Values estimated by a neural network for materials that may not exist (not calculations)

Pm-3m ScAl3(100) on F-43m ScNiSb(110) was studied in ML-r²SCAN+rVV10 with HSE06 band edges (remark: this method failed a lab check), where its electron barrier equals 0.21 eV. Si0.6875Ge0.21875Sn0.09375/In0.125Al0.875As0.625Sb0.375 on GaAs(110) was studied in ML-HSE06 with spin–orbit coupling (remark: this method failed a lab check), where its electron barrier from the first layer into the second equals 0.07 eV. Li₂AlF₅ (space group No. 63) was studied in ML-GW (G0W0@r²SCAN), where its predicted band gap equals 11.26 eV. Within ML-DFT-HSE06, Cs₂TiSiO₄ (space group No. 15) is found to have a predicted band gap of 2.36 eV. Within ML-GW (G0W0@r²SCAN), Li₇SbTe₂ (space group No. 44) is found to have a predicted band gap of 2.68 eV. FrNpS₂ (space group No. 194) was studied in ML-r²SCAN+rVV10 (remark: without LO-TO splitting), where its highest zone-center phonon equals 273 cm⁻¹. Within ML-r²SCAN with HSE06's shift, Sn–Zn–B–O glass (27 at.% Sn, 5 at.% Zn, 3.6 at.% B and 64.4 at.% O) (remark: a learned potential made the glass; this method failed a lab check) is found to have a predicted Tauc gap of 2.35 eV. NbMn6Ga6Si8 (space group C2) was studied in ML-DFT-r2SCAN, where its predicted band gap equals 0.00 eV.